Neural-network predictions (not simulated directly).

a-Si0.8La0.2O1.22N0.45 was studied in ML-HSE (remark: a learned potential made the glass), where its predicted gap with tail states equals 4.55 eV. LiSrBr3 (R-3) was studied in ML-r²SCAN+rVV10, where its shear modulus equals 7.8 GPa. Within ML-r²SCAN, the Nb_Sb–Sb_Nb double antisite in Nb4SbS8 (P63/mmc) (charge: 0) is found to have an energy to exchange two nearby atoms of 2.81 eV. Within ML-r²SCAN+rVV10 with HSE06 band edges, the B2O3(01−11) (trigonal boria type)/Al3Sc(111) interface is found to have an electron barrier of 2.92 eV.